Estimated by a model fitted to DFT

Formula, Space group, System, Theory, Remark, Result
rutile tin dioxide, -, tellurium–zinc complex (Te(O)–Zn(Sn)), ML-predicted hybrid DFT (HSE06), shallow levels aren't counted, transition level below conduction band (-1/-2) 0.55 eV
diamond cubic Si, Fd-3m, P on Si's site next to interstitial C, ML-predicted hybrid DFT (HSE06), shallow levels aren't counted, transition level below conduction band (+1/0) 0.57 eV
beta-silicon nitride, -, boron–tellurium complex (B(Si)–Te(N)), ML-hybrid DFT (HSE06), shallow levels aren't counted, transition level below conduction band (0/-2) 0.45 eV
polar orthorhombic hafnium oxide, "Pca2₁, no. 29", zirconium–fluorine complex (Zr(Hf)–Fᵢ), surrogate hybrid DFT (HSE06), shallow levels aren't counted, transition level below conduction band (+1/0) 5.4 eV
hexagonal boron nitride, -, copper–sodium complex (Cuᵢ–Naᵢ), ML-estimated hybrid DFT (HSE06), shallow levels aren't counted, transition level below conduction band (+1/0) 2.58 eV
bixbyite In2O3, Ia-3, As on In's site next to interstitial Mn, estimated hybrid DFT (HSE06), shallow levels aren't counted, transition level below conduction band (+3/+2) 1 eV
alpha-alumina, -, phosphorus–copper complex (P(Al)–Cuᵢ), ML-predicted hybrid DFT (HSE06), shallow levels aren't counted, transition level below conduction band (-3/-4) 0.06 eV
magnesium oxide (MgO), "Fm3̄m, no. 225", titanium–yttrium complex (Ti(Mg)–Y(Mg)), ML-hybrid DFT (HSE06), shallow levels aren't counted, transition level below conduction band (+2/+1) 2.17 eV
monoclinic ZrO2, P21/c, vacancy of O next to interstitial F, estimated hybrid DFT (HSE06), shallow levels aren't counted, transition level below conduction band (+2/+1) 4.66 eV
4H-silicon carbide, -, carbon–sodium complex (Cᵢ–Naᵢ), ML-hybrid DFT (HSE06), shallow levels aren't counted, transition level below conduction band (+1/0) 1.38 eV